A fitted model's guesses.

Formula; Method; Remark; Electron Schottky barrier [eV]
PtSn2/N-terminated diamond(001) contact; ML-r²SCAN with HSE06 band edges; this method failed a lab check; 3.29
Ni3B on AlN(10-10); ML-r²SCAN with HSE06 band edges; this method failed a lab check; 2.80
ErPt2/GaN(0001) contact; ML-r²SCAN with HSE06 band edges; "this method failed a lab check; 4f levels left out"; 1.38
Sc5Si3/diamond(001) contact; ML-r²SCAN with HSE06 band edges; this method failed a lab check; 3.96
Hf2Au/AlGaN2(000-1) contact; ML-r²SCAN with HSE06 band edges; this method failed a lab check; 1.30
Sn/c-BN(001) contact; ML-r²SCAN with HSE06 band edges; this method failed a lab check; 3.26
YIr/Si(111) contact, with segregated S; ML-r²SCAN with HSE06 band edges; this method failed a lab check; 0.39
CoGa/AlGaN2(000-1) contact; ML-r²SCAN with HSE06 band edges; this method failed a lab check; 1.58
NbCrN on Si(111); ML-r²SCAN with HSE06 band edges; this method failed a lab check; 0.45
NbB/3C-SiC(001) contact; ML-r²SCAN with HSE06 band edges; this method failed a lab check; 0.49
In/β-Ga2O3(010) contact; ML-r²SCAN with HSE06 band edges; this method failed a lab check; 0.79
ScCu2Ga on CdTe(001); ML-r²SCAN with HSE06 band edges; this method failed a lab check; 0.12